## SrSnGe in P63/mmc
ML-r2SCAN meta-GGA results
incompressibility: 43 GPa

## Ta2FeGe5Se10S in P-4m2
ML-r²SCAN+rVV10 results
incompressibility: 32 GPa

## SeMnZnSb2 in No. 119
ML-r2SCAN meta-GGA results
incompressibility: 44 GPa

## MnFePd2 in Cmmm
ML-r2SCAN meta-GGA results
incompressibility: 155 GPa

## Mn3Te3Se8SO5 in No. 2
ML-r²SCAN+U results
incompressibility: 22 GPa

## Zn2GeS4 in Pnma
ML-r2SCAN meta-GGA results
incompressibility: 47 GPa

## Cs3Ta2VH6C2O13 in No. 2
ML-r²SCAN+rVV10 results
incompressibility: 34 GPa

## Ca4Pd7Ga6 in No. 229
ML-r2SCAN meta-GGA results
incompressibility: 90 GPa

## CaScGe in No. 139
ML-r²SCAN+rVV10 results
incompressibility: 57 GPa

## Mg2PtSbO6 in No. 18
ML-r²SCAN+U results
incompressibility: 158 GPa

## CuSe2 (copper diselenide) in No. 113
ML-r²SCAN+rVV10 results
incompressibility: 52 GPa

## Zr3ZnAl3 in No. 12
ML-r2SCAN meta-GGA results
incompressibility: 113 GPa